Learned estimates of DFT results for possibly hypothetical materials (not calculations).

1L PdSe2/Mo (110) by ML-r2SCAN+rVV10 → work of adhesion W_adh for rigid separation 4.6 J/m2
1L SnS2/Co (0001) by ML-r2SCAN+rVV10 → work of adhesion W_adh for rigid separation 3.6 J/m2
monolayer BiOI on Re(10-10) by ML-r2SCAN+rVV10 → work of adhesion W_adh for rigid separation 0.8 J/m2
1L GeS/MoSi2 (110) by ML-r2SCAN+rVV10 → work of adhesion W_adh for rigid separation 1.4 J/m2
1L SnO/Ni (110) by ML-r2SCAN+rVV10 → work of adhesion W_adh for rigid separation 2.2 J/m2
monolayer BiOBr on Rh(100) by ML-r2SCAN+rVV10 → work of adhesion W_adh for rigid separation 0.8 J/m2
1L phosphorene/VSe2 by ML-r2SCAN+rVV10 → work of adhesion W_adh for rigid separation 0.3 J/m2
1L GaS/CoSi2 (111) by ML-r2SCAN+rVV10 → work of adhesion W_adh for rigid separation 0.3 J/m2